Estimates, from a fitted model

Columns: ML-estimated ε_∞; ML-estimated melting point [kelvin]
Ge2N6Na4Sr3 | 4.50 1413
Fe2HgS4 | 8.5 1090
Co0.0192Fe0.6208In0.13Ga0.23N | 9.7 1588
O5Se3Si | 3.72 792
Fe12Mg2O22Sr2 [R-3m, #166] | 4.94 1637
LiNbS3 | 9.9 1133
GaO4PrSr | 4.06 1878
InCuCl2 | 5.0 599
F3N | 1.84 76.7
F13I2K3 | 2.15 525
osmium(IV) bromide (OsBr4) | 6.2 503
GeHgN2 | 6.5 1251
MgCd3Se4 | 5.5 1428
Li2Se3Zr | 7.6 1332
Ir2O10WYb2 | 6.9 1743
Ge2Mg5SiSr | 14.3 1357
As6N12SZn4 | 4.87 1244
Al2BaO7Sm2 | 3.98 2022
Y0.8Sc0.2N | 8.7 2851
MnTl0.2As1.8Se4 | 10.7 797
Sr0.96Ba0.04Cl2 | 2.81 1119
NaH4BrO2 | 2.33 528
CrFeLa3O11Ti2 | 5.1 2035
AsN | 6.9 882
DyTiO3 | 4.36 2395
sulfur(IV) chloride (SCl4) | 3.73 254
FeKMo2O8 | 3.72 1223
H6Mo | 4.95 317
O4Sr2W | 4.80 1990
Pb1.83Mg0.1Nb1.9O6.39 | 5.8 1420
ClI2K3 | 2.55 939
Ca2Fe12O22Zn2 | 5.4 1635